Please note that all values here are machine-learned estimates of the indicated method's results, not actual calculations or measurements. Some random noise has been added.

The table lists the estimated HSE06 binding energy (drop in energy from two distant neutral defects to one neutral pair) for orthorhombic Si2N2O in which the N vacancy has captured the Li_i defect as 4.2 eV.
In estimated r2SCAN+rVV10, the relaxed adhesion energy (work per area to split the interface, minimized over which surface keeps the impurity) associated with an overlayer of Bi(0001) on polar orthorhombic hafnia-type HfO2(110) with C at 9.6 atoms per nm² at the buried interface (remark: this method failed a lab check: a work of adhesion's change between two substrates) is about 0.3 J/m2.
Note on Zn at a site normally held by Si at the boundary between Si(110) and a film of In (remark: an idealized interface): segregation energy (negative when the best interface site is more stable than a site inside the semiconductor) with estimated r2SCAN is about -1.48 eV.
For substitutional Sb on the O site and substitutional Zn on the Al site on neighbouring sites in θ-Al2O3, we find the estimated HSE06 pairing energy (isolated neutral defects minus neutral pair, positive if bound) to be 2.0 eV.
The estimated HSE06 prediction for the binding energy of S substituting for O directly beside a single N atom replacing O in bixbyite In2O3 (remark: all defects neutral) is 0.21 eV.
The defect-pair binding energy that estimated HSE06 assigns to substitutional Pd on the Si site and the Hf interstitial in adjacent positions in the Si lattice (remark: all defects neutral) is about 2.0 eV.
[estimated HSE06] The pairing energy (isolated neutral defects minus neutral pair, positive if bound) for the nearest-neighbour pair of an interstitial O atom and Te at a site normally held by O in cuprite Cu2O is about 0.2 eV.
Property: neutral-pair binding energy (positive when the pair is more stable than its separate neutral parts); system: an extra Co atom between lattice sites as a nearest neighbour of H at a site normally held by Ge in SiGe, ordered as zinc blende (the real alloy is random); estimated HSE06 value: 3.5 eV.
Estimated HSE06 | a pair of adjacent defects in In0.5Ga0.5As, with In and Ga in alternate (001) planes (the real alloy is mostly random) comprising vanadium at a site normally held by In and the Ta_In substitutional defect | neutral complex binding energy | -0.1 eV
System: Cr at an interstitial site at the interface of Ir on Si(110) (remark: an idealized interface); functional: estimated r2SCAN; bulk-to-interface transfer energy (dopant energy at the best interface site minus that in the semiconductor): about -1.8 eV.
Our estimated HSE06 estimate of the binding energy (separated minus paired, all defects neutral) for substitutional Y on the Ge site with interstitial Ru as its nearest neighbour in SiGe is about 2.7 eV.
Estimated r2SCAN+rVV10 puts the work of adhesion (energy per area to part the interface into relaxed surfaces, leaving the impurity where the energy is lower) for a layer of Sn(100) on a substrate of W-ended WC(0001) (tungsten carbide structure) with 8.0 F atoms per square nanometre sandwiched between them (remark: this method has passed no lab check, and failed one on pairs that react) at about 1.17 J/m2.
The estimated HSE06 data give the binding energy for a complex of a vacancy left by a missing W atom and an extra Sc atom on the monolayer at nearest-neighbour separation in monolayer WSe2 (remark: all defects neutral) as 6.02 eV.
The predicted binding energy (cost of moving the two defects far apart, all species neutral) for S at an interstitial site immediately neighbouring the Ta_Mo substitutional defect in MoS2 (P63/mmc), using estimated HSE06, is 0.04 eV.
The interstitial trapping energy (energy before capture minus energy after, neutral charge states throughout) that estimated HSE06 assigns to Ge containing B at an interstitial site attached to a vacant site bordered by one Sb in substitutional positions is 5.1 eV.
Modelling Cr(110) bonded to fluorite-type SrF2(111) with 13.0 atoms of F per square nanometre in between (remark: this method failed a lab check: a work of adhesion's change between two substrates) with estimated r2SCAN+rVV10, one finds that the impurity-modified work of separation is 0.4 J/m2.
For the relaxed work of separation (cost per unit area of detaching the film, with the impurity on the more favourable face) for an overlayer of TiAl(101) on PtCoO2(01-12) (delafossite structure) with S at a coverage of 0.85 ML at the buried interface (remark: not checked against measurements), the estimated r2SCAN value is about 0.37 J/m2.
Q: What is the estimated HSE06 interstitial trapping energy for an interstitial Co atom attached to a vacant site bordered by three S in substitutional positions in Ge (remark: all defects neutral)? A: about 2.06 eV.
